Surrogate-model predictions

cubic ZrMo2(100) deposited on hexagonal SrCuAs(10-10); ML-r2SCAN+rVV10 (remark: this method failed a lab check: work of separation); separation work: 2.37 J/m²
hexagonal TlInS2(0001) deposited on trigonal MgBr2(0001); ML-r2SCAN+rVV10; separation work: 0.2 J/m²
cubic LaPt2(110) deposited on hexagonal HfB2(10-11); ML-r2SCAN+rVV10; separation work: 3.22 J/m²
P63/mmc Ti3AlC2(0001) on R-3m SmSI(0001); ML-r2SCAN+rVV10 (remark: this method failed a lab check: work of separation); separation work: 1.04 J/m²